ML-DFT-r2SCAN predicts that tetragonal ordered La₄Sn₀.₈₇₅Ge₀.₁₂₅ in No. 139 has a plasma frequency of 2.34 eV.
ML-DFT-r2SCAN gives triclinic ordered Hf₀.₂₅Zr₀.₅Ti₀.₂₅Pt in No. 1 a plasma frequency of 2.63 eV.
ML-DFT-r2SCAN gives monoclinic K₄Sr₂Mg₃Al₉P₆ in No. 8 a plasma frequency of 2.03 eV.
ML-DFT-r2SCAN predicts that tetragonal Ca₂SnGa₃Ge₄ in No. 129 has a plasma frequency of 5.70 eV.
ML-DFT-r2SCAN gives tetragonal V₅ZnSi₂BOs₃ in No. 107 a plasma frequency of 2.47 eV.
ML-DFT-r2SCAN predicts that monoclinic Na₃Pu₂ZrS₆ in No. 12 has a plasma frequency of 0.81 eV.
ML-DFT-r2SCAN gives triclinic Mn₅Rh₅V₄ in No. 1 a plasma frequency of 2.14 eV.
ML-DFT-r2SCAN gives tetragonal BaAuZnGe₂ in No. 123 a plasma frequency of 4.53 eV.
ML-r2SCAN+rVV10, from the Fermi surface predicts that CsTa2Fe9Co3Pt2 in Amm2 has an average plasma frequency ω_p of 2.72 eV.
ML-DFT-r2SCAN predicts that YRhCuSi2 in I-4m2 has a plasma frequency of 4.78 eV.
ML-DFT-r2SCAN predicts that tetragonal Au₂Ti in No. 139 has a plasma frequency of 3.07 eV.
ML-DFT-r2SCAN predicts that orthorhombic Er₆IrZn₅ in No. 65 has a plasma frequency of 3.45 eV.